Values estimated by a neural network for possibly hypothetical materials (not simulated directly)

ML-r2SCAN run on Er2CuAl (P4/mmm, No. 123) finished: formation energy = -0.35 eV/atom
ML-r²SCAN+rVV10 run on NF4PbCl3 (Pnma) finished: formation energy = -1.20 eV/atom